Compound & Method & Remark & Estimated band gap including tail states [eV] \\
\hline
amorphous Mg62Si38 oxynitride with 39% N & ML-DFT-HSE06 & a learned potential made the glass & 3.78 \\